These calculated values have been blurred a little, so none is exact

Formula & Space group & System & Method & Remark & Result \\
\hline
cubic gallium arsenide & - & Mg-Ga pair (Mg$_{\mathrm{Ga}}$–Ga$_{\mathrm{As}}$) & approximate HSE06 & - & binding energy (positive if they attract) (between neutral defects) 0.27 eV \\
monoclinic zirconium dioxide & P2$_1$/c, no. 14 & H-N pair (H$_{\mathrm{i}}$–N$_{\mathrm{O}}$) & approximate HSE06 & - & transition level below conduction band (+2/0) 3.29 eV \\
Al$_2$O$_3$ (aluminum oxide) & C2/m, no. 12 & diffusion of interstitial Ag, θ-phase, charge state +1 & approximate HSE06 & The lowest form's or the saddle's largest moves, in the smaller cell and then in HSE06, add up to over 0.8 Å, so HSE06's value is less sure & migration barrier (along [0 1 0]) 0.45 eV \\
α-quartz silica & P3$_2$21, no. 154 & Mg-Al pair (Mg$_{\mathrm{Si}}$–Al$_{\mathrm{Si}}$) & approximate HSE06 & the host may rearrange around Al_Si–Mg_Si(+1); the host may rearrange around Mg_Si(+1); a lower state of Mg_Si(+1) may be missing & binding energy (positive if they attract) (Al_Si(0) + Mg_Si(+1) → Al_Si–Mg_Si(+1)) 2.04 eV \\
HfZrO$_4$ (HZO) & Pc, no. 7 & Ta-Al pair (Ta$_{\mathrm{Hf}}$–Al$_{\mathrm{Hf}}$), modeled as an ordered alloy & approximate HSE06 & the host may rearrange around Al_Hf–Ta_Hf(+2); the host may rearrange around Al_Hf(+1) & binding energy (positive if they attract) (Fermi level at the host's own trapped hole's level) -0.13 eV \\
Y2O3 & Ia-3 & N migration by the interstitial mechanism, bixbyite, charge -3 & approximate HSE06 & In r2SCAN a form with the displaced host atom further from the guest, or the host further rearranged, lies up to 0.3 eV below the lowest compact form & migration barrier (in all three dimensions) 2.02 eV \\
monoclinic hafnia & P2$_1$/c, no. 14 & H-H pair (H$_{\mathrm{i}}$–H$_{\mathrm{i}}$) & approximate HSE06 & - & binding energy (positive if they attract) (H_i(-1) + H_i(+1) → H_i–H_i(0)) 0.82 eV \\
wurtzite gallium nitride & P6$_3$mc, no. 186 & F-Cd pair (F$_{\mathrm{i}}$–Cd$_{\mathrm{Ga}}$) & approximate HSE06 & Cd_Ga–F_i can rearrange into a lower defect & transition level above valence band (-1/-2) 1.22 eV \\